1. Ba3Al2F12 (barium aluminum fluoride) (Pnnm), substitutional Zr on the Al site: ML-HSE06 (remark: further charges may be stable) transition level below conduction band (0/-1) 1.02 eV